crystal & space group & system & method & remark & result \\
\hline
Si₃P₄ & P4̄3m & germanium replacing phosphorus & ML-HSE06 hybrid DFT & further charges may be stable & trap level E_t − E_v (0/-) 0.60 eV \\
V₂AlC(0001) [P6₃/mmc]/TiTe₂(0001) [P3̄m1] junction & - & - & ML-r2SCAN+rVV10 & this method failed a lab check & work of separation 2.16 J/m^2 \\
amorphous germanium-arsenic-sulfur (33 at.% Ge, 17 at.% As and 50 at.% S) & - & - & an ML model of a learned potential & - & mass per unit volume 3.33 g cm⁻³ \\
MnPb₂Br₄ & I4̄2m & - & ML-HSE06 hybrid DFT & - & estimated energy band gap 3.07 eV \\
Li3CoH6 & R-3 & (10-10) surface & ML-r2SCAN+rVV10 & - & surface energy 0.51 J/m^2 \\
W₃Mg₄TeO₁₆ & P2 & neutral oxygen vacancy, O-rich conditions & ML-HSE06 hybrid DFT & - & formation energy E_f 2.23 eV \\
LaAg2GaV & Pm & - & ML-HSE06 hybrid DFT & - & estimated energy band gap 0.00 eV \\
Ag2HfSiO5 & I4/mmm & at 300 K & ML-r2SCAN meta-GGA & - & isotopically pure κ_ph 1.80 W/m·K \\